compound & method & remark & n-type barrier height [eV] \\
\hline
Ni (111)/ML WSi₂N₄ junction & ML-r2SCAN+rVV10 with HSE06 band edges & this method failed a lab check & 0.8 \\
Pb (100)/ML MoSi₂N₄ junction & ML-r2SCAN+rVV10 with HSE06 band edges & this method failed a lab check & 0.2 \\
Zn (0001)/ML WSSe (S side down) junction & ML-r2SCAN+rVV10 with HSE06 band edges & this method failed a lab check & 0.4 \\
NiSi₂ (111)/ML PtTe₂ junction & ML-r2SCAN+rVV10 with HSE06 band edges & this method failed a lab check & 0.8 \\